# Learned estimates of DFT results for possibly hypothetical materials (not first-principles results)

Within ML-HSE06, Cu1 Li24 Nb7 O28 in P1 is found to have a predicted band gap of 1.71 eV. Within ML-HSE06, Ba2 Mn1 Te3 in Cmcm is found to have a predicted band gap of 2.07 eV. Within ML-HSE06, Ag1 Br6 Li1 Pu1 in P-31c is found to have a predicted band gap of 1.43 eV. Within ML-HSE06, Bi1 Ir1 Mn1 O6 in P4_2nm is found to have a predicted band gap of 0.24 eV. Cl1 In26 Mo1 N26 in R3m was studied in ML-HSE06, where its predicted band gap equals 0.00 eV. Within ML-HSE06, monoclinic Cu2O(SeO3) is found to have a predicted band gap of 3.53 eV. Mn8Si2Se7O34 in I4cm was studied in ML-G0W0 with spin-orbit coupling, where its predicted band gap equals 2.92 eV. Within ML-DD-r2SCANH with spin-orbit coupling, Li8Mg4Hg3ZnP8 in P-4 is found to have a predicted band gap of 1.90 eV. Within ML-HSE06, Fr1 K1 O3 Sn1 in C2/c is found to have a predicted band gap of 3.61 eV. Within ML-HSE06, CuNi3Co2Sb8 in R3m is found to have a predicted band gap of 0.00 eV. (CH3NH3)2HgBr4 in Cmce was studied in an ML model of an optimally tuned hybrid with spin-orbit coupling, where its predicted band gap equals 4.19 eV. Within ML-HSE06, Al1 Fe6 Ga2 O18 V3 in P2_1 is found to have a predicted band gap of 1.90 eV. Within ML-HSE06, Cd3 Cl1 Na4 O12 V3 in P-43n is found to have a predicted band gap of 4.95 eV. Bi1 Fr2 P1 Yb2 in P4mm was studied in ML-HSE06, where its predicted band gap equals 1.23 eV. Within ML-HSE06, ordered Cs0.75Rb0.25Au in Pmmm is found to have a predicted band gap of 0.95 eV. Within ML-HSE06, Eu2 I5 Rb1 in P2_1/c is found to have a predicted band gap of 3.58 eV. Within ML-HSE06, NdAg(SO4)2 in P4/m (remark: 4f levels left out) is found to have a predicted band gap of 5.60 eV. Cu2 F2 Fe2 O1 S2 in I4/mmm was studied in ML-HSE06, where its predicted band gap equals 0.45 eV. Within ML-DD-r2SCANH with spin-orbit coupling, Ba1 O4 S1 in Pna2_1 is found to have a predicted band gap of 10.07 eV. Within ML-HSE06, Cd3 Hg1 Mg4 P16 Si8 in R-3m is found to have a predicted band gap of 1.59 eV. Within ML-HSE06, Na5 O5 Ta1 in C2/m is found to have a predicted band gap of 4.22 eV. Ba5 O1 Zn3 in P4/nmm was studied in ML-HSE06, where its predicted band gap equals 0.00 eV. Sc2Ca2ZnW2O12 in R-3m was studied in ML-HSE06, where its predicted band gap equals 4.01 eV. Within ML-HSE06, Be2 Ge3 Mn1 P5 Rb1 in P-1 is found to have a predicted band gap of 0.94 eV. Li2TaN2F in P1 was studied in ML-GW (G0W0 from r2SCAN), where its predicted band gap equals 3.09 eV. Ag2 Hg1 S4 Se4 Sn6 Te1 in Cm was studied in ML-HSE06, where its predicted band gap equals 0.54 eV. BaCa2F6 in P-31m was studied in ML-HSE06, where its predicted band gap equals 8.96 eV. Co3 Ir1 P4 Y2 in P-4m2 was studied in ML-HSE06, where its predicted band gap equals 0.00 eV. Li1 Nd1 O6 Sn2 in Pmc2_1 was studied in ML-DD-r2SCANH with spin-orbit coupling (remark: 4f levels left out), where its predicted band gap equals 5.47 eV. Within ML-HSE06, Al3 B1 Cr1 Ge1 O9 in Pnma is found to have a predicted band gap of 3.67 eV. RbPbGe in P63mc was studied in ML-HSE06, where its predicted band gap equals 0.00 eV. ordered WSe0.8S1.2 in Pc was studied in ML-HSE06, where its predicted band gap equals 1.45 eV.